Q: What does ML-r2SCAN shifted to the HSE06 gap give for NaZnSnSb [P212121]?
A: The optical anisotropy Δn (589 nm) is 1.11.

Task: estimate the ML-r2SCAN shifted to the HSE06 gap result for BiCuPdSe3 [P212121].
Answer: optical anisotropy Δn (589 nm) 0.75